Machine-learning estimates, not calculations

{"compound": "4H-silicon carbide", "system": "selenium replacing carbon paired with vanadium replacing silicon", "method": "ML-predicted hybrid DFT (HSE06)", "E_bind (Se_{C}^{+2} + vanadium_{Si}^{-1} ⇌ (Se_{C}–vanadium_{Si})^{+1}, energy released on pairing) [eV]": 1.93}
{"compound": "monoclinic hafnium oxide", "space_group": "No. 14", "system": "Ca_{Hf}–Mn_{Hf} center", "method": "estimated hybrid DFT (HSE06)", "E_bind (neutral defects, energy released on pairing) [eV]": 0.83}
{"compound": "zinc-blende Si0.5Ge0.5", "space_group": "No. 216", "system": "As_{Si}–Ni_{Ge} center, an ordered alloy", "method": "surrogate hybrid DFT (HSE06)", "E_bind (Fermi level at the conduction band minimum, energy released on pairing) [eV]": 1.08}
{"compound": "Si (silicon)", "system": "Au_{Si}–Co_{i} center", "method": "ML-estimated hybrid DFT (HSE06)", "E_bind (Au_{Si}^{-1} + Co_{i}^{0} ⇌ (Au_{Si}–Co_{i})^{-1}, energy released on pairing) [eV]": 1.36}
{"compound": "GaAs (gallium arsenide)", "system": "H_{i}–K_{i} center", "method": "ML-estimated hybrid DFT (HSE06)", "E_bind (H_{i}^{-1} + K_{i}^{+1} ⇌ (H_{i}–K_{i})^{0}, energy released on pairing) [eV]": 0.7}
{"compound": "HfZrO4", "space_group": "Pc", "system": "Se on O's site next to W on Hf's site, an ordered alloy", "method": "estimated hybrid DFT (HSE06)", "E_bind (Se_{O}^{0} + W_{Hf}^{+2} ⇌ (Se_{O}–W_{Hf})^{+2}, energy released on pairing) [eV]": 0.77}
{"compound": "wurtzite GaN", "space_group": "P63mc", "system": "interstitial F next to interstitial O", "method": "ML-hybrid DFT (HSE06)", "E_bind (F_{i}^{-1} + O_{i}^{-2} ⇌ (F_{i}–O_{i})^{-3}, energy released on pairing) [eV]": -0.23}
{"compound": "beta-gallium oxide", "system": "F_{O}–P_{Ga} center", "method": "ML-predicted hybrid DFT (HSE06)", "E_bind (F_{O}^{+1} + P_{Ga}^{0} ⇌ (F_{O}–P_{Ga})^{+1}, energy released on pairing) [eV]": 0.55}
{"compound": "ZnO (zinc oxide)", "system": "Be_{Zn}–S_{O} center", "method": "surrogate hybrid DFT (HSE06)", "E_bind (neutral defects, energy released on pairing) [eV]": 0.25}
{"compound": "argutite (germanium dioxide)", "system": "C_{Ge}–Sn_{Ge} center", "method": "ML-hybrid DFT (HSE06)", "E_bind (C_{Ge}^{0} + Sn_{Ge}^{0} ⇌ (C_{Ge}–Sn_{Ge})^{0}, energy released on pairing) [eV]": 0.28}
{"compound": "α-quartz SiO2", "space_group": "P3221", "system": "B on Si's site next to K on Si's site", "method": "surrogate hybrid DFT (HSE06)", "E_bind (neutral defects, energy released on pairing) [eV]": 2.71}